# Machine-learning estimates for possibly hypothetical materials (not calculations)

Formula; Symmetry; Theory; Debye temp. [K]
Sr4Ca3ZrGa8Ni8; P-3m1; ML-DFT-r2SCAN; 262
La₂RuRh₃Si₄; P-4m2; ML-DFT-r2SCAN; 428
C₂H₉AsN₄O₄S; P-1; ML-r²SCAN+rVV10; 297
ordered Sc₁.₂₅Al₀.₇₅N; P4/mbm; ML-DFT-r2SCAN; 744